* Sc16O15 [R-3m]: ML-DFT-r2SCAN interband part of Im ε(ω) at a photon energy of 2 eV 2.94
* Sr2ZnSN [No. 11]: ML-r²SCAN+rVV10 interband part of Im ε(ω) at a photon energy of 2 eV 1.74
* ZnGa4Al7 [P-3m1]: ML-DFT-r2SCAN interband part of Im ε(ω) at a photon energy of 2 eV 19.4
* AsSb [I4mm]: ML-r²SCAN+rVV10 interband part of Im ε(ω) at a photon energy of 2 eV 36.2
* Na6La2Y4Zn3Sb8 [No. 166]: ML-r²SCAN+rVV10 interband part of Im ε(ω) at a photon energy of 2 eV 9.0
* YPd8Ga4 [No. 139]: ML-DFT-r2SCAN interband part of Im ε(ω) at a photon energy of 2 eV 16.5
* CuSn2Ge2Ru2Pt [No. 194]: ML-DFT-r2SCAN interband part of Im ε(ω) at a photon energy of 2 eV 15.3
* Mn16Al4Ga3Sn4Ge [P3m1]: ML-DFT-r2SCAN interband part of Im ε(ω) at a photon energy of 2 eV 19.7
* Ba2BiMg3 [No. 123]: ML-DFT-r2SCAN interband part of Im ε(ω) at a photon energy of 2 eV 15.3
* NbMn2Ga5 [No. 123]: ML-DFT-r2SCAN interband part of Im ε(ω) at a photon energy of 2 eV 23.3
* Ra2YPtO6 [No. 225]: ML-DFT-r2SCAN interband part of Im ε(ω) at a photon energy of 2 eV 0.391
* Zr5OsRh4 [No. 123]: ML-DFT-r2SCAN interband part of Im ε(ω) at a photon energy of 2 eV 11.2
* Lu3AlSn3 [No. 63]: ML-DFT-r2SCAN interband part of Im ε(ω) at a photon energy of 2 eV 20.4
* Fe2Ge3PdWAu12 [No. 131]: ML-DFT-r2SCAN interband part of Im ε(ω) at a photon energy of 2 eV 20.2
* Y2CaMg [No. 123]: ML-DFT-r2SCAN interband part of Im ε(ω) at a photon energy of 2 eV 12.0
* YPt4B6 [No. 187]: ML-DFT-r2SCAN interband part of Im ε(ω) at a photon energy of 2 eV 13.6
* ZrTiInAl [P4mm]: ML-DFT-r2SCAN interband part of Im ε(ω) at a photon energy of 2 eV 17.1
* Pt2La3 [No. 164]: ML-DFT-r2SCAN interband part of Im ε(ω) at a photon energy of 2 eV 10.9
* HfTaIn6 [No. 123]: ML-DFT-r2SCAN interband part of Im ε(ω) at a photon energy of 2 eV 29.1
* CaCu2Al3 [P6/mmm]: ML-DFT-r2SCAN interband part of Im ε(ω) at a photon energy of 2 eV 23.1
* Pd3ScSi4 [No. 146]: ML-DFT-r2SCAN interband part of Im ε(ω) at a photon energy of 2 eV 21.7
* Sr2Au6Ge3 [R-3c]: ML-DFT-r2SCAN interband part of Im ε(ω) at a photon energy of 2 eV 19.2
* HfZn4Ni19Pd [P3]: ML-DFT-r2SCAN interband part of Im ε(ω) at a photon energy of 2 eV 21.8
* TaPd5Te2 [No. 139]: ML-DFT-r2SCAN interband part of Im ε(ω) at a photon energy of 2 eV 26.5